Approximate values from a learned model for known or invented materials

MgBeGe2As4 (I-4, tetragonal); ML-r²SCAN and r²SCAN+rVV10; refractive index anisotropy (Δn) 0.063
SnBrI (Pnma, orthorhombic); ML-r²SCAN and r²SCAN+rVV10; refractive index anisotropy (Δn) 0.366
Ra(OLi)I (Pnma, orthorhombic); ML-r²SCAN and r²SCAN+rVV10; refractive index anisotropy (Δn) 0.029
Mg4AlTaO8 (Cmmm, orthorhombic); ML-DFT-r2SCAN; refractive index anisotropy (Δn) 0.068
LaCr4Cu4P6O26 (P-1, triclinic); ML-r²SCAN+U and PBEsol+U; refractive index anisotropy (Δn) 0.096
Li3DyV2O8 (P21/c); ML-DFT-HSE06; refractive index anisotropy (Δn) 0.043
SrMn3(P2S7)2 (P2_1/c, monoclinic); ML-DFT-HSE06; refractive index anisotropy (Δn) 0.118
ZrW2O8 (P2_13, cubic); ML-r²SCANh, of the electrons alone, at long wavelengths; refractive index anisotropy (Δn) 0.000
CaPbO3 (P-1); ML-DFT-HSE06; refractive index anisotropy (Δn) 0.141
Sr2ZnTeO6 (R-3m); ML-DFT-r2SCAN; refractive index anisotropy (Δn) 0.020
LiInAl4Te8 (C2, monoclinic); ML-r²SCAN and r²SCAN+rVV10; refractive index anisotropy (Δn) 0.039
Pb4CoRe2O12 (R-3m, rhombohedral); ML-DFT-HSE06; refractive index anisotropy (Δn) 0.052
K2Ti4O9 (C2/m); ML-DFT-r2SCAN; refractive index anisotropy (Δn) 0.244
Ti3Te2C10O30 (Pa-3, cubic); ML-PBE0, of the electrons alone, at long wavelengths; refractive index anisotropy (Δn) 0.013
CaTiTeO6 (P-31c); ML-DFT-HSE06; refractive index anisotropy (Δn) 0.290
Mg2SiSe4 (Pnma); ML-HSE06, of the electrons alone, at long wavelengths; refractive index anisotropy (Δn) 0.122